Neural-network predictions for possibly hypothetical materials (not simulated directly)

With ML-r2SCAN with HSE06 band edges, we obtain for a substitutional Nb impurity at the Zr site (Nb(Zr)) in cubic zirconium vanadate (Pa3̄, No. 205) (at the chemical potential limit most favorable to the defect) (remark: further charges may be stable) a defect formation energy at mid-gap of -0.40 eV.